* Mn3Cr2Ni3SO18 (P21/m): ML-DFT-HSE06 ε_∞ 5.4
* Ba2Ag2TeSF2 (P4mm): ML-DFT-HSE06 ε_∞ 5.0